melt-quenched amorphous Si₀.₇₁Mg₀.₂₉O₁.₇₁ by ML-DFT (r2SCAN) (remark: a learned potential made the glass) → static relative permittivity εr 5.4